Estimates, from a fitted model

Columns: ML-estimated volume per atom V₀ [Å³]; ML-estimated bulk modulus [GPa]
Gd3Si2Se8F, 23.6, 55
MgF3, 11.62, 43.5
P2NiH12C4N8O8, 9.61, 23.8
Li7DyCoO6, 9.80, 97
SrSiH6O6, 9.32, 45.1
ZrAg4Se4, 23.9, 41.9
Na3InN2, 15.40, 55
Ba3DyB3O9 (P63cm), 14.11, 84
Li2ZnSe2O8, 12.48, 47.3
Sc2SiSeO4 (Pbcm), 13.37, 124
GaSb2H15C5I4, 17.13, 8.9
K2Li14Ce3O14, 11.31, 78
Ba4BiO12Rh3, 14.67, 111
Ba3Ta6Sn4O23, 14.16, 105
RbSmTe2, 38.0, 28.3
Na4TbF8 (Pnma), 13.16, 44.6
Ru0.69Mg0.31O2, 10.61, 188
RbTeI3, 44.2, 12.2
Be2Na2O15Si6, 11.83, 71
LiH6CN2ClO2, 10.53, 18.7
C4H2DyS3, 16.25, 22.9
K2SeTe2O6, 18.20, 27.2
Cs2BeF4, 19.83, 22.4
Sc3Pt3Ga7Si5, 16.55, 121